# Surrogate-model predictions for materials that may not exist (not calculations)

Calculations on a F-43m BP(110)/Fm-3m GeTe(111) junction with ML-r2SCAN+rVV10 with HSE06 band edges yield a valence offset (film less substrate) of -0.87 eV.